Estimated by a model fitted to DFT

Calculations on Pm-3m VTc(100) on I4/mcm CuAl2(101) with estimated r²SCAN+rVV10 yield a work of separation of 4.55 J/m2. Calculations on hexagonal BaAg5(0001) grown on cubic TmAu(111) with estimated r²SCAN+rVV10 yield a work of separation of 1.98 J/m2. With estimated r²SCAN+rVV10, we obtain for cubic Ta3Al2C(100) grown on tetragonal Mo5Ge3(100) a work of separation of 3.37 J/m2. Calculations on cubic LaRh2(111) grown on tetragonal cobalt distannide (100) with estimated r²SCAN+rVV10 yield a work of separation of 2.81 J/m2. With estimated r²SCAN+rVV10, we obtain for tetragonal Zr3Te(101) grown on monoclinic Co2Al9(101) a work of separation of 2.79 J/m2. Calculations on L12 NbIr3(100) grown on cubic aluminum antimonide (100) with estimated r²SCAN+rVV10 (remark: this method failed a lab check: work of separation) yield a work of separation of 3.88 J/m2. Calculations on cubic Pd16S7(110) grown on A15 trichromium silicide (110) with estimated r²SCAN+rVV10 yield a work of separation of 4.55 J/m2. With estimated r²SCAN+rVV10, we obtain for P63/mcm Y5Si3(0001) on P63/mmc Be(0001) a work of separation of 2.14 J/m2. Calculations on P63/mmc WB2(10-12) on Immm V3B4(001) with estimated r²SCAN+rVV10 yield a work of separation of 5.22 J/m2. Calculations on tetragonal AlInP2(100) [zincblende (110)] grown on cubic barium stannate (110) with estimated r²SCAN+rVV10 yield a work of separation of 1.99 J/m2. With estimated r²SCAN+rVV10, we obtain for trigonal dititanium oxide (01-11) grown on cubic cobalt aluminate (100) (remark: this method failed a lab check: work of separation) a work of separation of 3.17 J/m2. Calculations on tetragonal tungsten disilicide (001) grown on rhombohedral NaTlO2(10-14) with estimated r²SCAN+rVV10 (remark: this method failed a lab check: work of separation) yield a work of separation of 3.58 J/m2. With estimated r²SCAN+rVV10, we obtain for cubic V3Sb(110) grown on hexagonal tungsten carbide (11-20) a work of separation of 6.07 J/m2. With estimated r²SCAN+rVV10, we obtain for I4/mmm NbGa3(112) on Pnma CaMnO3(010) (remark: this method failed a lab check: work of separation) a work of separation of 2.52 J/m2. With estimated r²SCAN+rVV10, we obtain for hexagonal cobalt(0001) grown on cubic TbHg(110) a work of separation of 3.12 J/m2. With estimated r²SCAN+rVV10, we obtain for Fm-3m NdSe(100) on P42/mnm Ti2N(110) a work of separation of 2.09 J/m2. With estimated r²SCAN+rVV10, we obtain for I4/mmm Pa(110) on P42/ncm AuBr(001) (remark: this method failed a lab check: work of separation) a work of separation of 2.84 J/m2. Calculations on P63/mmc Ti2GaC(0001) on P6/mmm YSi2(10-11) with estimated r²SCAN+rVV10 yield a work of separation of 3.59 J/m2. Calculations on orthorhombic SrNbO3(010) grown on body-centered tetragonal indium(101) with estimated r²SCAN+rVV10 yield a work of separation of 1.16 J/m2. With estimated r²SCAN+rVV10, we obtain for hexagonal Pt2B(0001) grown on rhombohedral titanium(III) oxide (0001) a work of separation of 2.81 J/m2. With estimated r²SCAN+rVV10, we obtain for P63/mmc Lu(10-10) on P21/c NdS2(100) (remark: this method failed a lab check: work of separation) a work of separation of 2.05 J/m2. With estimated r²SCAN+rVV10, we obtain for CrB-type nickel monoboride (110) grown on hexagonal tantalum diboride (0001) a work of separation of 4.88 J/m2. Calculations on cubic SrTl(110) grown on orthorhombic palladium disulfide (001) with estimated r²SCAN+rVV10 (remark: this method failed a lab check: work of separation) yield a work of separation of 1.01 J/m2. Calculations on Pm-3m TbHg(111) on Pnma SrCO3(001) with estimated r²SCAN+rVV10 (remark: this method failed a lab check: work of separation) yield a work of separation of 1.25 J/m2. With estimated r²SCAN+rVV10, we obtain for tetragonal Ta2Ni(101) grown on hexagonal Hf5Al3N(10-11) a work of separation of 4.58 J/m2. Calculations on cubic hafnium dodecaboride (110) grown on cubic calcium fluoride (110) with estimated r²SCAN+rVV10 (remark: this method failed a lab check: work of separation) yield a work of separation of 1.37 J/m2. With estimated r²SCAN+rVV10, we obtain for cubic tantalum nitride (100) grown on hexagonal molybdenum disulfide (0001) (remark: this method failed a lab check: work of separation) a work of separation of 1.1 J/m2. With estimated r²SCAN+rVV10, we obtain for Cmcm Fe3Al2Si4(021) on Cc Cu2SiSe3(010) (remark: this method failed a lab check: work of separation) a work of separation of 1.55 J/m2. With estimated r²SCAN+rVV10, we obtain for Pnma Ir2Si(001) on R-3 CaSnO3(10-14) (remark: this method failed a lab check: work of separation) a work of separation of 1.92 J/m2. With estimated r²SCAN+rVV10, we obtain for B2 YAg(110) grown on antifluorite sodium telluride (110) (remark: this method failed a lab check: work of separation) a work of separation of 1.08 J/m2. Calculations on cubic hafnium nitride (100) grown on hexagonal tungsten mononitride (10-12) with estimated r²SCAN+rVV10 yield a work of separation of 2.99 J/m2. With estimated r²SCAN+rVV10, we obtain for orthorhombic trinickel boride (010) grown on trigonal selenium(10-10) (remark: this method failed a lab check: work of separation) a work of separation of 3.41 J/m2.